| Compound | Space group | Case | Method | Remark | Result |
|---|---|---|---|---|---|
| Ge₄H₆Ag₂Mo₄F₆O₁₃ | P-1 | - | ML-r²SCAN+rVV10 | - | conduction-band effective mass 4.8 mₑ |
| Cu₃CoNb | Cmcm | - | ML-r2SCAN | - | bulk modulus B0 180 GPa |
| a-Al₀.₆₃Ga₀.₃₇O₁.₀₇N₀.₂₉ | - | - | ML-HSE06 | a learned potential made the glass | estimated Eg including tail states 3.75 eV |
| Cs4CdSbAs | R3m | Cs on Sb's site | ML-DD-RSH-CAM | further charges may be stable | donor level (+1/0) above Ev 1.24 eV |